crystal  space group  case  method  remark  result
Ti2Ga3/GaAs(001) Schottky contact  -  -  ML-r2SCAN with HSE06 band edges  this method failed a lab check  electron barrier 0.5 eV
GaO8Sr4V  C2/c, #15  Fe atom occupying a vanadium lattice site  ML-r2SCAN with HSE06 band edges  further charges may be stable  transition level above valence band (0/-1) 1.7 eV
Ca2Sn3Sr  Cmmm, #65  -  ML-r2SCAN  -  plasma frequency 5.0 eV
CuK3O2  Pnnm, #58  -  ML-r2SCAN+U  -  mean electron effective mass 0.8 electron masses
takedaite (tricalcium diborate)  -  Si atom occupying a B lattice site  ML-HSE06  further charges may be stable  transition level above valence band (+1/0) 3.5 eV
Cr(110)–Ni2Si(210) interface  -  -  ML-r2SCAN+rVV10  this method failed a lab check  work of separation 4.2 J/m²
MoO3  Ama2  (100) surface  ML-r2SCAN+rVV10  -  surface energy 0.4 J/m²
Al2CrSi2Se10  P1  -  ML-r2SCAN+rVV10  without LO-TO splitting  highest zone-center phonon frequency 475 cm⁻¹
Nd6UO12  R-3  (01-12) surface  ML-r2SCAN  -  surface energy 1.1 J/m²
Al0.1875In0.8125P–In0.375Al0.1875Ga0.4375As heterointerface, pseudomorphic on InP(001)  -  -  ML-HSE06+SOC  this method failed a lab check  hole barrier from the first layer into the second -0.4 eV
GdB2 on ZnO(0001)  -  -  ML-r2SCAN with HSE06 band edges  this method failed a lab check; 4f levels left out  electron barrier -0.5 eV
non-crystalline Sc27.7Si6.8Hf3.4O62  -  -  ML-r2SCAN with HSE06's shift  a learned potential made the glass; this method failed a lab check  estimated Tauc gap 5.6 eV